ML-PBEsol with spin–orbit coupling gives NiThSb [I4$_1$md] a resistivity at 300 K of 71 μΩ cm.
ML-r2SCAN with HSE06 band edges predicts that a platinum substitutional on arsenic (PtAs) in aktashite (Hg$_3$Cu$_6$As$_4$S$_{12}$) (remark: further charges may be stable) has a transition level above valence band (0/-1) of 0.46 eV.
ML-r2SCAN predicts that a Cr$_3$Rh gate on a-Al$_2$O$_3$ (remark: a learned potential made the glass; this method failed a lab check) has an effective work function of 4.30 eV.
ML-r2SCAN+U predicts that NiLuLa$_2$O$_6$ [R$\bar{3}$] has an electronic permittivity of 5.87.